Estimates for ideal, clean interfaces

Crystal, Theory, Remark, Work of interfacial separation [J m-2]
P3̄m1 HfTe₂(0001)/I4/mmm Pt₂Si(101) junction, estimated r²SCAN+rVV10, -, 1.21
I4/mmm Pa(110)/P6̄m2 NbN(101̄0) junction, estimated r²SCAN+rVV10, -, 4.32
Pm-3m Cu3Au(111) on I4/mmm NbGa3(001), estimated r²SCAN+rVV10, -, 2.8
P4₁32 Nb₃Al₂C(110)/Fm3̄m KH(110) junction, estimated r²SCAN+rVV10, this method failed a lab check: work of separation, 1.2
Pm3̄m TaIr₃(110)/P6₃/mmc MnAs(101̄0) junction, estimated r²SCAN+rVV10, -, 3.75
Fm3̄m Co₂FeAl(100)/F4̄3m ScAuSn(100) junction, estimated r²SCAN+rVV10, this method failed a lab check: work of separation, 3.18
Pnnm CrB₄(101)/Fd3̄m C(100) junction, estimated r²SCAN+rVV10, this method failed a lab check: work of separation, 5.77
Pm3̄m Ba₃SnO(100)/P2₁/m HfTe₃(001) junction, estimated r²SCAN+rVV10, -, 1.51
Cmcm ZrSi(010)/I4/m Nb₅Te₄(110) junction, estimated r²SCAN+rVV10, -, 1.27
Pnnm CuSe₂(001)/I4₁/amd MoB(001) junction, estimated r²SCAN+rVV10, -, 2.03
Pnma IrSi(101)/Imm2 Cu₂SnTe₃(010) junction, estimated r²SCAN+rVV10, -, 1.2
I4₁/amd YSi₂(001)/P4/nmm BaHCl(001) junction, estimated r²SCAN+rVV10, this method failed a lab check: work of separation, 0.36